Learned estimates of DFT results for possibly hypothetical materials.

Sr3Zn gate on a-SiO2 | ML-r²SCAN (remark: a learned potential made the glass; this method failed a lab check) | Φm,eff 2.88 eV
Ti3Ni gate on a-Al2O3 | ML-r²SCAN (remark: a learned potential made the glass; this method failed a lab check) | Φm,eff 3.73 eV
Be3Au on amorphous HfO2 | ML-r²SCAN (remark: a learned potential made the glass; this method failed a lab check) | Φm,eff 3.57 eV
Nb3Mo gate on a-Al2O3 | ML-r²SCAN (remark: a learned potential made the glass; this method failed a lab check) | Φm,eff 3.89 eV
Mn3Co on amorphous HfO2 with 4.5 O/nm² between them | ML-r²SCAN (remark: a learned potential made the glass; this method failed a lab check) | Φm,eff 4.54 eV
Y gate on a-Al2O3, with 2 interfacial O atoms per nm² | ML-r²SCAN (remark: a learned potential made the glass; this method failed a lab check) | Φm,eff 3.36 eV
Ru3Zn on amorphous Al2O3 | ML-r²SCAN (remark: a learned potential made the glass; this method failed a lab check) | Φm,eff 4.24 eV
Ta3Pb on amorphous SiO2 | ML-r²SCAN (remark: a learned potential made the glass; this method failed a lab check) | Φm,eff 4.27 eV
crystalline W3ZrN4 on amorphous HfO2 with 7 O/nm² between them | ML-r²SCAN (remark: a learned potential made the glass; this method failed a lab check) | Φm,eff 4.81 eV
Ru3Cd on amorphous ZrO2 | ML-r²SCAN (remark: a learned potential made the glass; this method failed a lab check) | Φm,eff 4.07 eV
LaHf gate on a-Al2O3 | ML-r²SCAN (remark: a learned potential made the glass; this method failed a lab check) | Φm,eff 3.40 eV
crystalline Nb3Ca gate on a-Al2O3 | ML-r²SCAN (remark: a learned potential made the glass; this method failed a lab check) | Φm,eff 3.40 eV